Estimated by a model fitted to DFT

surrogate r2SCAN+rVV10 predicts that Pm-3m TiIr3(110) on Cmc21 Bi2SiO5(110) (remark: this method failed a lab check: work of separation) has a work of separation of 2.46 J m⁻².

surrogate r2SCAN+rVV10 gives I-43d Cu15Si4(100) on Pm-3m ThRh3(100) a work of separation of 4.33 J m⁻².

surrogate r2SCAN+rVV10 predicts that TlInS2(0001) covered by YF3(101) has a work of separation of 0.28 J m⁻².

surrogate r2SCAN+rVV10 predicts that Ba3Nb2O8(0001) covered by hexagonal La(0001) (remark: this method failed a lab check: work of separation) has a work of separation of 0.74 J m⁻².

surrogate r2SCAN+rVV10 gives Mg(0001) covered by YSb(100) a work of separation of 0.94 J m⁻².

surrogate r2SCAN+rVV10 gives Ni(110) covered by LaPb3(111) a work of separation of 2.86 J m⁻².

surrogate r2SCAN+rVV10 gives Au(001)/B-ended MoB2(0001) (rhombohedral MoB2 structure) (remark: this method has passed no lab check, and failed one on pairs that react) a work of separation of 2.44 J m⁻².

surrogate r2SCAN+rVV10 predicts that Pm-3m TaIr3(100) on Fm-3m CaO(100) (remark: this method failed a lab check: work of separation) has a work of separation of 1.38 J m⁻².

surrogate r2SCAN+rVV10 gives CsGeI3(11-20) covered by Ni(111) (remark: this method failed a lab check: work of separation) a work of separation of 1.29 J m⁻².

surrogate r2SCAN+rVV10 gives Pnma SrZrO3(010) on Fd-3m ZnGa2O4(100) a work of separation of 2.02 J m⁻².

surrogate r2SCAN+rVV10 predicts that Y(0001)/IrO2(110) (rutile structure) (remark: this method has passed no lab check, and failed one on pairs that react) has a work of separation of 5.93 J m⁻².

surrogate r2SCAN+rVV10 gives CuSe2(001) covered by ZrSiSe(001) a work of separation of 0.28 J m⁻².

surrogate r2SCAN+rVV10 predicts that Fm-3m ThSe(100) on F-43m BAs(110) (remark: this method failed a lab check: work of separation) has a work of separation of 1.57 J m⁻².

surrogate r2SCAN+rVV10 predicts that TlAgTe(100) covered by K(100) (remark: this method failed a lab check: work of separation) has a work of separation of 0.79 J m⁻².

surrogate r2SCAN+rVV10 predicts that TaB2(10-12) covered by Pt(111) has a work of separation of 4.74 J m⁻².

surrogate r2SCAN+rVV10 gives ZnAs(100) covered by Cu6Sn5(001) (remark: this method failed a lab check: work of separation) a work of separation of 1.17 J m⁻².

surrogate r2SCAN+rVV10 predicts that Cmcm HfGe2(010) on Fm-3m TaC(100) has a work of separation of 2.11 J m⁻².

surrogate r2SCAN+rVV10 gives Pm-3m ScAl3(100) on I4/mmm Ca4Bi2O(001) (remark: this method failed a lab check: work of separation) a work of separation of 0.9 J m⁻².

surrogate r2SCAN+rVV10 gives Fm-3m Pt(110) on Pm-3m ScPd3(100) a work of separation of 4.44 J m⁻².

surrogate r2SCAN+rVV10 gives Pb(111)/YAlO3(100) (orthorhombic perovskite structure) (remark: this method failed a lab check: a work of adhesion's change between two substrates) a work of separation of 0.6 J m⁻².

surrogate r2SCAN+rVV10 gives R3m NiS(02-21) on Fm-3m PbF2(110) (remark: this method failed a lab check: work of separation) a work of separation of 0.36 J m⁻².

surrogate r2SCAN+rVV10 predicts that AlPO4(10-10) covered by MnPt(101) (remark: this method failed a lab check: work of separation) has a work of separation of 0.7 J m⁻².

surrogate r2SCAN+rVV10 predicts that R-3m Sb(0001) on P-31c Ti6O(0001) has a work of separation of 1.94 J m⁻².

surrogate r2SCAN+rVV10 predicts that InS(100) covered by AlAs(110) has a work of separation of 0.53 J m⁻².

surrogate r2SCAN+rVV10 predicts that BaCu2O2(001) covered by BaZrO3(100) has a work of separation of 2.42 J m⁻².

surrogate r2SCAN+rVV10 predicts that ZnTe(110) covered by MoB(001) (remark: this method failed a lab check: work of separation) has a work of separation of 1.08 J m⁻².

surrogate r2SCAN+rVV10 predicts that CaSe(100) covered by MnSb(10-10) (remark: this method failed a lab check: work of separation) has a work of separation of 0.36 J m⁻².

surrogate r2SCAN+rVV10 gives WSe2(0001) covered by Ta2C(0001) (remark: this method failed a lab check: work of separation) a work of separation of 1.26 J m⁻².

surrogate r2SCAN+rVV10 predicts that Ag2SiO3(010) covered by Ni3C(01-12) (remark: this method failed a lab check: work of separation) has a work of separation of 2.44 J m⁻².

surrogate r2SCAN+rVV10 gives La3TaO7(100) covered by cubic PbTiO3(100) a work of separation of 1.83 J m⁻².

surrogate r2SCAN+rVV10 predicts that Tm(0001) covered by PtSi(100) has a work of separation of 4.27 J m⁻².

surrogate r2SCAN+rVV10 gives MgGeO3(110) covered by β-Co(100) (remark: this method failed a lab check: work of separation) a work of separation of 0.76 J m⁻².